Estimates, from a fitted model

Columns: ML-estimated Debye temperature [K]; ML-estimated average volume per atom [Å³]; ML-estimated formation enthalpy [eV/atom]; ML-estimated hardness [GPa]
LaBiSTeO | 195 25.1 -1.76 1.78
Ce₆MnSi₁₀Rh₆ | 311 18.41 -0.97 7.2
V₂SO₈ | 430 12.37 -1.97 5.1
In₀.₁Ga₀.₈₈As₀.₁₂P₀.₉ | 402 21.1 -0.48 7.7
Li₂TlH₆N | 263 11.11 -0.18 1.63
Fe₀.₈₇Ni₀.₁₃ | 426 11.91 0.00 2.35
TmCr₂ | 284 17.24 0.03 4.54
Li₃Fe₅P₆O₂₄ | 559 11.20 -2.30 7.4